These calculated values have been blurred a little, so none is exact.

Question: For substitutional Ga on Ge or Si sites at the Si₀.₅Ge₀.₅/Si(110) interface (1.19×10¹⁴ cm⁻²) (remark: the alloy is an ordered stand-in), what is the E(impurity at interface) − E(impurity in bulk Si) in approximate DFT (r2SCAN)? Answer: -0.23 eV.
Result for substitutional Mg on Ge or Si sites at the Si₀.₅Ge₀.₅/Si(111) interface (1.95×10¹⁴ cm⁻²) (remark: the alloy is an ordered stand-in), approximate DFT (r2SCAN) level, E(impurity at interface) − E(impurity in bulk Si): about -0.51 eV.
Modelling Te replacing N at the interface between Al₀.₂₅Ga₀.₇₅N and the GaN(0001) substrate (2.85×10¹⁴ cm⁻²) with approximate hybrid DFT (HSE06), one finds that the bulk-to-interface segregation energy ΔE_seg (GaN bulk reference) is 0.01 eV.
Property: bulk-to-interface segregation energy ΔE_seg (In₀.₂₅Ga₀.₇₅As bulk reference); system: Sb replacing As at the interface between In₀.₂₅Ga₀.₇₅As and the GaAs(001) substrate (1.56×10¹⁴ cm⁻²); approximate hybrid DFT (HSE06) value: -0.1 eV.
Estimated bulk-to-interface segregation energy ΔE_seg (GaAs bulk reference) for Cu_i at the GaAs/Ge(110) heterointerface (1.46×10¹⁴ cm⁻²) (remark: another sort of site lies lower) (approximate hybrid DFT (HSE06)): -0.3 eV.
Within approximate DFT (r2SCAN), the bulk-to-interface segregation energy ΔE_seg (GaAs bulk reference) for Cu_i at the In₀.₂₅Ga₀.₇₅As/GaAs(001) heterointerface (0.78×10¹⁴ cm⁻²) comes to -0.1 eV.
The predicted E(impurity at interface) − E(impurity in bulk Si) for substitutional Mg on Ge or Si sites at the Si₀.₇₅Ge₀.₂₅/Si(110) interface (1.19×10¹⁴ cm⁻²) (remark: another sort of site lies lower; the alloy is an ordered stand-in), using approximate DFT (r2SCAN), is about -0.2 eV.
